Estimates, from a fitted model

For each compound: ML-estimated band gap [electron volts]; ML-estimated mean atomic volume [Å³]
Pc SnZnLi2Te4 = 1.10, 30
Cs2Mn0.05Si0.95F6 = 4.73, 19.5
In0.1Fe0.9F3 = 3.89, 13.2
R-3m Fe2GdO4 = 0.53, 12.6
P21/m Na2ZrO3 = 5.63, 12.7
Nd2K2SiTeO5 = 3.33, 19.2
Sr0.6Ca2.4Al2P4 = 1.83, 23
Cu2Zn3BaGeS7 = 2.37, 21
NaCe0.94La0.06S3 = 2.11, 24
HfDy2O5 = 5.11, 14.2
ScCr12In3Ag4S26 = 1.37, 18.9
La0.25Lu0.75H2.9 = 2.09, 9.7
ErBi2S4Cl = 1.40, 24
CuAl0.23Ga0.77Te2 = 1.43, 27
Pnma In1.2B0.8S3 = 2.51, 21
Mg0.2Mn0.8GeN2 = 2.80, 12.1